Values estimated by a neural network for possibly hypothetical materials (not calculations).

When orthorhombic TaRhCoNi (Pmmm, orthorhombic) is calculated with ML-r²SCAN, the unscreened Drude plasma energy is 3.57 eV.
When tetragonal LaAu2InTi (P4/nmm, tetragonal) is calculated with ML-r²SCAN, the unscreened Drude plasma energy is 3.19 eV.
When monoclinic U3In2Ga4Pt3 (P2/m, monoclinic) is calculated with ML-r²SCAN, the unscreened Drude plasma energy is 2.17 eV.
When tetragonal ScTaAl (P4/nmm, tetragonal) is calculated with ML-r²SCAN, the unscreened Drude plasma energy is 3.65 eV.
We ran ML-r²SCAN on hexagonal Ag2In6Sn (P-6m2, hexagonal) and found that its unscreened Drude plasma energy is 6.99 eV.
We ran ML-r²SCAN on orthorhombic Tm3Cu4Ge4 (Immm, orthorhombic) and found that its unscreened Drude plasma energy is 3.34 eV.
We ran ML-r²SCAN+rVV10 on monoclinic FeZnAs (C2/m, monoclinic) and found that its unscreened Drude plasma energy is 2.33 eV.
We ran ML-r²SCAN on orthorhombic SrY4Ge7Pd14Se26 (Immm, orthorhombic) and found that its unscreened Drude plasma energy is 1.62 eV.